Machine-learning estimates, not calculations

{"formula": "4H-CSi", "sg": "P63mc", "case": "interstitial cobalt (Co_i) diffusion, +1 charge state", "xc": "ML-estimated r2SCAN", "migration barrier [eV]": 2.21}
{"formula": "TiO2", "sg": "I41/amd", "case": "Ni migration by the interstitial mechanism, anatase, charge 0", "xc": "ML-r2SCAN", "migration barrier [eV]": 0.6}
{"formula": "GeO2", "sg": "P3121", "case": "Pd migration by the interstitial mechanism, α-quartz, charge +3", "xc": "ML-estimated r2SCAN", "migration barrier [eV]": 0.8}
{"formula": "Ga2O3", "sg": "C2/m", "case": "W migration by the vacancy mechanism, β-phase, on Ga's site, paired with a vacancy of Ga, charge 0", "xc": "surrogate r2SCAN", "migration barrier [eV]": 2.79}
{"formula": "MgO", "case": "interstitial rhenium (Re_i) diffusion, +1 charge state", "xc": "ML-estimated r2SCAN", "migration barrier [eV]": 1.22}
{"formula": "TiSi2", "sg": "Fddd", "case": "Sc migration by the vacancy mechanism, C54, on Si's site, paired with a vacancy of Si", "xc": "ML-estimated r2SCAN", "migration barrier [eV]": 1.55}
{"formula": "Ge", "case": "vacancy-mediated nickel diffusion on the germanium sublattice, neutral", "xc": "ML-HSE06", "migration barrier [eV]": 1.14}
{"formula": "rock-salt NZr", "sg": "Fm-3m", "case": "vacancy-mediated palladium diffusion on the nitrogen sublattice", "xc": "ML-estimated r2SCAN", "migration barrier [eV]": 4.09}
{"formula": "zinc-blende AsB", "sg": "F-43m", "case": "vacancy-mediated lanthanum diffusion on the boron sublattice, -1 charge state", "xc": "ML-estimated HSE06", "migration barrier [eV]": 4.06}
{"formula": "InGaAs2", "sg": "P-4m2", "case": "Cr migration by the interstitial mechanism, ordered zinc-blende, charge 0", "xc": "surrogate HSE06", "migration barrier [eV]": 0.47}
{"formula": "CdTe", "case": "interstitial fluorine (F_i) diffusion, +1 charge state", "xc": "estimated r2SCAN", "migration barrier [eV]": 0.76}
{"formula": "ZnO", "sg": "P63mc", "case": "Pd migration by the interstitial mechanism, wurtzite, charge +3", "xc": "ML-estimated r2SCAN", "migration barrier [eV]": 0.9}